formula & symmetry & theory & result \\
\hline
Mg₁₀TaSn₃Pd₂₄ & P4/mmm & ML-r2SCAN meta-GGA & plasma frequency 3.4 eV \\
Hf₂Te & I4/mcm & ML-r²SCAN, from the Fermi surface & mean plasma frequency 2.8 eV \\
Hf3ZrCo8 & R3m & ML-r2SCAN meta-GGA & plasma frequency 2.8 eV \\
ScMg₃ & Pm3̄m & ML-r2SCAN meta-GGA & plasma frequency 4.8 eV \\
Sr4GeSeBr2 & P2/m & ML-r²SCAN+rVV10 & plasma frequency 0.7 eV \\
Au₂MnSn & P4/mmm & ML-r2SCAN meta-GGA & plasma frequency 5.9 eV \\
V₃RuO₇ & Cmmm & ML-r2SCAN meta-GGA & plasma frequency 1.5 eV \\
BaLa2Se & P-3m1 & ML-r2SCAN meta-GGA & plasma frequency 2.0 eV \\